{"formula": "Sr3Pr8ZnTe16", "sg": "P-1", "case": "(001) surface", "xc": "ML-DFT (r2SCAN)", "surface energy [J/m2]": 0.39}